Surrogate-model predictions

formula, case, functional, defect-pair binding energy for Mo_C(+1) + Pt_Si(-1) → Mo_C–Pt_Si(0) [eV]
3C-SiC, substitutional Mo on the C site in the first coordination shell of Pt occupying one Si site, ML-HSE06, 2.59